Machine-learning estimates, not calculations

compound, theory, remark, ideal work of separation [J/m2]
cubic LiAlSi(110)/tetragonal AlGaAs2(100) [zincblende (110)], ML-estimated r2SCAN+rVV10, -, 2.01
trigonal Ta2C(01-11)/cubic NdPt2(110), ML-estimated r2SCAN+rVV10, -, 3.47
cubic ScPt(110)/tetragonal CdGeAs2(110), ML-estimated r2SCAN+rVV10, this method failed a lab check: work of separation, 1.91
hexagonal Lu(0001)/hexagonal AlB2(10-12), ML-estimated r2SCAN+rVV10, -, 3.98